Output of a DFT surrogate (not calculations)

We ran ML-r²SCAN+rVV10 and r²SCAN on triclinic Al2SiGe4Se3O6 in P-1, no. 2 and found that its electron polaron mass is 0.96 m_e.
We ran ML-DFT-r2SCAN on Mg4CdSe5 in P3m1 and found that its electron polaron mass is 0.234 m_e.